## Ti7Si7SnO8F44 (C2/c)
ML-r2SCAN+rVV10 results
predicted band gap: 3.9 eV

## Zn2CoF6 (Fm-3m, no. 225), evaluated at temperature T = 300 K
ML-r²SCAN results
isotopically pure lattice thermal conductivity: 5 W/(m K)

## amorphous Si0.88Al0.12O1.798N0.095
ML-HSE06 results
remark: a learned potential made the glass
predicted gap with tail states: 5.6 eV

## amorphous Si0.84Zr0.16O0.706N0.863
ML-r2SCAN with HSE06's shift results
remark: a learned potential made the glass; this method failed a lab check
predicted Tauc gap: 3.7 eV

## Sc8Pd4Ga3Sn (P4/mmm), neutral Ga vacancy, Ga-rich
ML-r²SCAN results
formation energy: 1.8 eV

## PtCu2Sn6 (Immm)
ML-r²SCAN results
bulk modulus: 79 GPa

## quartz-type AlAsO4, selenium replacing arsenic (SeAs)
ML-HSE06 results
remark: further charges may be stable
transition level above valence band (+1/0): 4.1 eV

## PaAsSe (P4/nmm, no. 129)
ML-r2SCAN+D4 results
predicted band gap: 0.0 eV

## TlCu3TiSe4 (P-43m)
ML-r²SCAN results
electron effective mass: 1.3 m_e

## BaBiAgTe2S (Cmcm, no. 63)
ML-r2SCAN+rVV10 results
hole mass: 0.7 m_e

## Zr5TaN6 (P4mm)
ML-r²SCAN results
remark: without LO-TO splitting
highest zone-center phonon: 563 cm-1

## Cr4GaCu4 (P-4m2, no. 115)
ML-r²SCAN results
predicted band gap: 0.0 eV